Predictions of a model fitted to DFT for materials that may not exist (not first-principles results)

The (10-1) surface of VO(SbO4) (P21/c) was studied in ML-r2SCAN+rVV10, where its ionization energy equals 8.3 eV.
Within ML-r2SCAN meta-GGA, triclinic ScMnNb<sub>2</sub>O<sub>6</sub>(1-10) surface (P-1) is found to have an ionization energy of 3.8 eV.
Within ML-r2SCAN meta-GGA, tetragonal Ga<sub>2</sub>MnGeN<sub>4</sub>(102) surface (I-42m) is found to have an ionization energy of 4.8 eV.
Within ML-r2SCAN+rVV10, rhombohedral Pa<sub>3</sub>KO<sub>8</sub>(0001) surface (R-3m) is found to have an ionization energy of 3.6 eV.
orthorhombic Cd<sub>2</sub>TaP<sub>3</sub>(100) surface (Cmc2<sub>1</sub>) was studied in ML-r2SCAN meta-GGA, where its ionization energy equals 5.5 eV.
Within ML-r2SCAN+rVV10, tetragonal GaInHgS<sub>4</sub>(100) surface (I-4) is found to have an ionization energy of 6.6 eV.
monoclinic AgYCaS<sub>3</sub>(001) surface (C2/m) was studied in ML-r2SCAN meta-GGA, where its ionization energy equals 5.2 eV.
The (100) surface of Mg2SiSe4 (Pnma) was studied in ML-r2SCAN+rVV10, where its ionization energy equals 6.4 eV.
Within ML-r2SCAN+rVV10, trigonal AlSrSiH(11-20) surface (P3m1) is found to have an ionization energy of 4.1 eV.
orthorhombic TiRhLaPbO<sub>6</sub>(100) surface (Pca2<sub>1</sub>) was studied in ML-r2SCAN meta-GGA, where its ionization energy equals 4.5 eV.
hexagonal AlAsS<sub>3</sub>(0001) surface (P6<sub>3</sub>22) was studied in ML-r2SCAN+rVV10, where its ionization energy equals 5.7 eV.
Within ML-r2SCAN meta-GGA, hexagonal InZnPO<sub>5</sub>(0001) surface (P6<sub>3</sub>/mmc) is found to have an ionization energy of 7.1 eV.
Within ML-r2SCAN meta-GGA, monoclinic HgB<sub>2</sub>O<sub>4</sub>(10-2) surface (C2) is found to have an ionization energy of 7.1 eV.
Within ML-r2SCAN meta-GGA, the (100) surface of LiAl2TaW2N6 (Cmc21) is found to have an ionization energy of 3.6 eV.
Within ML-r2SCAN+rVV10, monoclinic Ga<sub>2</sub>S<sub>5</sub>(101) surface (C2/m) is found to have an ionization energy of 6.0 eV.
tetragonal MgS(100) surface (I4cm) was studied in ML-r2SCAN meta-GGA, where its ionization energy equals 6.3 eV.
The (100) surface of Cs6Al2O8(O2) (I4/m) was studied in ML-r2SCAN meta-GGA, where its ionization energy equals 3.2 eV.
Within ML-r2SCAN meta-GGA, trigonal Sn<sub>2</sub>CaRa<sub>3</sub>O<sub>6</sub>(10-18) surface (P-3m1) is found to have an ionization energy of 3.3 eV.
Within ML-r2SCAN meta-GGA, orthorhombic PtMnBa<sub>3</sub>O<sub>7</sub>(010) surface (Cmcm) is found to have an ionization energy of 2.8 eV.
Within ML-r2SCAN meta-GGA, orthorhombic SnGeSiO<sub>6</sub>(211) surface (Pbam) is found to have an ionization energy of 7.7 eV.
Within ML-r2SCAN+rVV10, trigonal InGe<sub>2</sub>P(0001) surface (P-3m1) is found to have an ionization energy of 4.6 eV.
Within ML-r2SCAN meta-GGA, the (112) surface of BaSr2GeO5 (I4/mcm) is found to have an ionization energy of 3.1 eV.
Within ML-r2SCAN+rVV10, orthorhombic SnSc<sub>2</sub>Se<sub>4</sub>(131) surface (Cmcm) is found to have an ionization energy of 5.2 eV.
Within ML-r2SCAN meta-GGA, cubic Ag<sub>2</sub>S(110) surface (I4<sub>1</sub>32) is found to have an ionization energy of 5.4 eV.